Estimates, from a fitted model

As discussed, the ML-estimated index of refraction of LiHf2P3Se12 is 2.72. Short answer: ML-estimated refractive index of SrN2O7H2 is 1.6.